However they are worded, all statements below give machine-learned estimates of the named method's results, not calculations or measurements. Some random noise has been added.

For a system consisting of an interstitial S atom at the boundary between Ge(110) and a film of NiSi (MnP type) (remark: an idealized interface), the surrogate r²SCAN bulk-to-interface segregation energy is about -1.7 eV.
The value we adopt for the surrogate r²SCAN interfacial dopant segregation energy of a single Nb interstitial at the boundary between Ge(100) and a film of Ni3Ge (remark: an idealized interface) is -2.9 eV.
Going by surrogate r²SCAN, the interfacial segregation energy for Ga on a host lattice site at the buried interface of PtSn4-covered SiGe(110) (remark: an idealized interface) should be about -0.57 eV.
The short answer is that the surrogate r²SCAN segregation energy (energy change on moving the dopant from inside the semiconductor to its most stable interface site) for Be substituting for Si where NbC (rock salt) meets Si(100) (remark: an idealized interface) is about -1.96 eV.
The value we adopt for the surrogate r²SCAN segregation energy (negative when the best interface site is more stable than a site inside the semiconductor) of Ga occupying one Si site in the interfacial region of K (bcc)/Si(100) (remark: an idealized interface) is -1.3 eV.
Going by surrogate r²SCAN, the segregation energy per dopant atom for Ga at a site normally held by Si at an interface site in the CuZn/Si(111) stack (remark: an idealized interface) should be -0.8 eV.
Question: For the S_i defect where Sc2Pt meets Si(111) (remark: an idealized interface), what is the minimum segregation energy (interface minus semiconductor interior, at the most favourable site) in surrogate r²SCAN? Answer: -3.6 eV.
Surrogate r²SCAN | Ag at an interstitial site where La5Si3 meets SiGe(100) (remark: an idealized interface) | interfacial segregation energy | -3.0 eV
The segregation energy for a single Hf interstitial at the plane of contact between NbB (relaxed from COD 1511254) and Si(111) (remark: an idealized interface), according to surrogate r²SCAN, is -2.5 eV.
Next is Ge substituting for Si at the boundary between Si(100) and a film of RhSn2 (remark: an idealized interface), where surrogate r²SCAN puts the segregation energy (dopant energy at the best interface site minus that inside the semiconductor) at about 0.06 eV.
For an interface between Er5Si3 and Si(100) containing an extra Zn atom between lattice sites (remark: an idealized interface), we find the surrogate r²SCAN segregation energy (final minus initial energy as the dopant leaves the semiconductor interior for the best interface site) to be about -2.2 eV.
As for a single Na interstitial placed at the FeGe (FeSi type)-on-Ge(100) interface (remark: an idealized interface), the bulk-to-interface segregation energy with surrogate r²SCAN comes out at -1.8 eV.
Modelling Mg at a site normally held by Si at the interface that SiGe(110) forms with CoSi2 (remark: an idealized interface) with surrogate r²SCAN, one finds that the dopant segregation energy (positive if the dopant prefers the semiconductor interior to every interface site) is about -0.95 eV.
The value we adopt for the surrogate r²SCAN segregation energy (dopant energy at the best interface site minus that inside the semiconductor) of Mo3Si on Si(110) with a single Nb interstitial at the interface (remark: an idealized interface) is about -2.2 eV.
The dopant segregation energy (best interface site relative to the semiconductor interior, negative if the interface is preferred) obtained with surrogate r²SCAN for the Yb/Si(111) interface with the Mg_Si substitutional defect (remark: an idealized interface) is -1.3 eV.
This section concerns an interface between a-In0.8Nb0.2O1.7 and Si(100) containing an interstitial Fe atom (remark: an idealized interface; a learned potential made the glass), whose bulk-to-interface transfer energy (dopant energy at the best interface site minus that in the semiconductor) in surrogate r²SCAN is -0.75 eV.
Here the bulk-to-interface transfer energy (dopant energy at the best interface site minus that in the semiconductor) for the a-HfO2/Ge(100) interface with N occupying one Ge site (remark: an idealized interface; a learned potential made the glass) is given by surrogate r²SCAN as -1.4 eV.
System: F at an interstitial site in the interfacial region of a-Tb2O3/Si(100) (remark: an idealized interface; a learned potential made the glass); functional: surrogate r²SCAN; segregation energy (best interface site versus semiconductor bulk, negative values favour pile-up): about -3.71 eV.
